Estimated by a model fitted to DFT

crystal  space group  system  functional  remark  result
θ-Al2O3  C2/m  arsenic substituting for oxygen next to selenium substituting for oxygen  surrogate HSE06  shallow levels aren't counted  E_C − ε(+1/0) 3.68 eV
β-Si3N4  -  complex of Fe at an interstitial site and the Mn interstitial at nearest-neighbour separation  ML-HSE06  shallow levels aren't counted  thermodynamic -1/-2 level above the valence band 5.56 eV
wurtzite GaN  P63mc  Nb-on-Ga substitution and Sc at a site normally held by Ga on neighbouring sites  ML-HSE06  shallow levels aren't counted  +2/+1 level relative to the VBM 2.07 eV
HfZrO4  Pc  complex of magnesium replacing a hafnium atom and magnesium at a zirconium site, an ordered alloy  ML-predicted HSE06  -  complex binding energy for total charge -2 0.83 eV
ZnSe  F-43m  mobile interstitial P [-1], zinc-blende  ML-predicted HSE06  -  migration barrier 0.97 eV
monoclinic ZrO2  -  single Cu interstitial with interstitial Fe as its nearest neighbour  surrogate HSE06  -  binding energy for Cu_i(-1) + Fe_i(-1) → Cu_i–Fe_i(-2) 0.45 eV
rutile TiO2  -  P on Ti's site next to interstitial C  ML-predicted HSE06  -  complex binding energy for total charge +3 1.16 eV
TiC  Fm-3m  Ru on C moving with a neighbouring V_C, rock-salt  ML-r2SCAN  -  migration barrier 4.78 eV